Learned estimates of DFT results for known or invented materials (not first-principles results):

When In0.375Ga0.625As0.0625Sb0.9375/InAs on InP(110) is calculated with ML-HSE06 + spin-orbit coupling (remark: this method failed a lab check), the conduction-band edge of InAs above that of In0.375Ga0.625As0.0625Sb0.9375 is -0.58 eV.
We ran ML-DFT (r2SCAN) on HfNiGa2 (No. 107) and found that its predicted energy gap is 0.00 eV.
We ran ML-DFT (r2SCAN) on ordered Li10GdSe1.5S6.5 (No. 65) and found that its bulk modulus B is 41.8 GPa.
We ran an ML model of a learned potential on amorphous yttrium strontium silicon oxide (Sr/(Y+Sr+Si) = 0.24, Si/(Y+Sr+Si) = 0.14) and found that its ρ is 4.57 g/cm3.
When ZnPdF6·4H2O (No. 14) is calculated with ML-r2SCAN+rVV10 (remark: without LO-TO splitting), the highest Γ-point phonon frequency is 3775 1/cm.
When a Si-on-As substitution (Si_{As}) in MgIn2SnAs4 (No. 121) is calculated with ML-r2SCAN+rVV10 with HSE06 band edges (remark: further charges may be stable), the (0/−1) defect level above the top of the valence band is 0.19 eV.
We ran ML-r2SCAN and r2SCAN+rVV10 on K2NaAlSb2 (Ibam) and found that its static dielectric constant ε0 is 10.1.
We ran ML-DFT (r2SCAN) on RbH (No. 225) and found that its κL (avg., isotopically pure, 300 K, r2SCAN-BTE) is 4.8 W/(m K).
When a (10-10)-oriented surface of TcZr7 (No. 187) is calculated with ML-DFT (r2SCAN), the surface energy is 1.74 J/m².
When Sr2VReO6 (No. 148) is calculated with ML-r2SCAN+U, the predicted energy gap is 0.15 eV.
When a La-on-Cs substitution (La_{Cs}) in CsGe7P15 (No. 160) is calculated with ML-r2SCAN+rVV10 with HSE06 band edges (remark: further charges may be stable), the (+1/0) defect level above the top of the valence band is 1.15 eV.
We ran ML-DFT (r2SCAN) on Na and Bi on each other's sites in Na4Bi3 (No. 139) (charge: 0) and found that its formation energy of a pair of neighbouring anti-site defects is 0.91 eV.
When CsCu2NbO4 (No. 140) is calculated with ML-DFT (r2SCAN), the bulk modulus B is 27.3 GPa.
We ran ML-hybrid DFT (HSE06) on C28H28CoN6O12 (No. 2) and found that its predicted energy gap is 3.30 eV.
We ran ML-r2SCAN+rVV10 on a film of TaN(11-20) (P-6m2) on Bi2S3(100) (Pnma) (remark: this method failed a lab check) and found that its W_sep is 2.19 J/m².
When Au3Ta/ZrO2, with 7 interfacial O atoms per nm² is calculated with ML-DFT (r2SCAN) (remark: a learned potential made the glass), the ideal work of separation with unrelaxed surfaces is 3.40 J/m².